A fitted model's guesses:

Compound & Symmetry & System & Functional & Ionization potential [eV] \\
\hline
GaGeNbO6 & P42nm & (110) surface & ML-r2SCAN & 7.90 \\
Na$_{2}$ZrO$_{3}$ (110) & No. 9 & - & ML-r2SCAN & 4.57 \\
YSbO$_{4}$ (10$\bar{2}$) & No. 14 & - & ML-r2SCAN+rVV10 & 6.96 \\
NaAlSbH (01$\bar{1}$2) & No. 166 & - & ML-r2SCAN+rVV10 & 4.26 \\